ML-r²SCAN gives the (001) surface plane of tetragonal TiRhCu2 in P4/nmm, no. 129 a surface energy of 1.97 J/m².
ML-r²SCAN predicts that a-HfO2 with a MoPb metal gate (remark: a learned potential made the glass; this method failed a lab check) has an effective work function of 4.16 eV.